Surrogate-model predictions

| crystal | case | method | neutral binding energy [eV] |
|---|---|---|---|
| crystalline InGaZnO4, with Ga and Zn ordered in rows | substitutional Al on the In site directly beside Nb on the Ga sublattice | estimated HSE06 | 0.1 |